These calculated values have been blurred a little, so none is exact

Hf1 O4 Zr1 (space group Pc, no. 7), defect pair of a substitutional Ta impurity at the Hf site and a H interstitial defect, alloy with ordered site occupancy; approximate HSE06; (2+/0) thermodynamic transition level above the valence band edge 3.82 eV
zinc-blende InP (space group F-43m), Cd on In's site next to P on In's site; approximate HSE06; binding energy of the complex for Cd_In[-] + P_In[+] → (Cd_In–P_In)[0] (positive means attraction) 0.17 eV
zinc-blende GaSb (space group F-43m, no. 216), Be–vacancy pair moving on the Ga sublattice, 4- charge state; approximate r2SCAN (remark: The guest and the vacancy have formal charges of one sign, so they may repel, and be kept together only by the definition); migration barrier for 3D percolation 1.61 eV
hexagonal GaN, defect pair of a substitutional Mn impurity at the Ga site and a N vacancy; approximate HSE06; binding energy of the complex for neutral defects (positive means attraction) 3.65 eV
polar orthorhombic HfO2 (space group Pca2_1, no. 29), defect pair of a substitutional N impurity at the O site and a substitutional Ti impurity at the Hf site; approximate HSE06; (-/2-) thermodynamic transition level above the valence band edge 4.67 eV
C (space group Fd-3m), B on C's site next to S on C's site; approximate HSE06; (+/0) thermodynamic transition level above the valence band edge 3.9 eV
3C-SiC (space group F-43m, no. 216), migration of the P interstitial, 3+ charge state; approximate r2SCAN (remark: In r2SCAN a form with the displaced host atom further from the guest, or the host further rearranged, lies up to 0.5 eV below the lowest compact form); migration barrier for 3D percolation 1.59 eV
β-Ga2O3 (space group C2/m), C on O's site next to Sn on Ga's site; approximate HSE06; binding energy of the complex for Fermi level at the conduction band minimum (positive means attraction) 1.54 eV
alpha-Al2O3 (space group R-3c), C on Al's site next to interstitial H; approximate HSE06 (remark: C_Al–H_i(+2) may not be converged); (2+/0) thermodynamic transition level above the valence band edge 3.61 eV
Ge (space group Fd-3m), B migration by the interstitial mechanism, diamond-cubic, charge +1; approximate r2SCAN; migration barrier for 3D percolation 0.73 eV
rutile GeO2 (space group P42/mnm), Ga on Ge's site next to N on O's site; approximate HSE06 (remark: Ga_Ge–N_O(+4) may not be converged; the host may rearrange around N_O(+4)); binding energy of the complex for Ga_Ge[0] + N_O[4+] → (Ga_Ge–N_O)[4+] (positive means attraction) 3.27 eV
diamond cubic Si (space group Fd-3m, no. 227), defect pair of substitutional S and substitutional Sn; approximate HSE06; (2+/+) thermodynamic transition level above the valence band edge 0.56 eV